Estimates, from a fitted model

Columns: ML-estimated elastic modulus [GPa]; ML-estimated bulk modulus K [GPa]; ML-estimated rigidity modulus [GPa]
NaTiH₁₂N₄: 30, 18.2, 11.9
Ta₀.₅₄V₀.₀₃Fe₀.₂₇Al₀.₁₆: 250, 216, 96
GaFe₃C: 240, 194, 95
CrCoAg₅Pd₃: 120, 130, 42.0
YS6: 28, 19.1, 11.1
Tm₂ZnGe₂: 140, 91, 58
NbCoPb₂O₆: 140, 120, 53
Hf₈Sn₃C₅: 260, 183, 105
ScVMg2Sb2: 110, 67, 43.1
Ca₄ZrN₄: 120, 95, 47.7
Sm₂Hf₂O₇: 240, 175, 94
Zn₀.₅V₀.₅: 170, 127, 68
LaGe₃: 100, 67, 37.8
Si₄MoRu₂: 310, 224, 129
Cr₂SiN: 300, 195, 123
Al₀.₄₆₈P₀.₀₁₁₂Ge₀.₅₄₈₈Au₂.₉₇₂: 54, 131, 18.5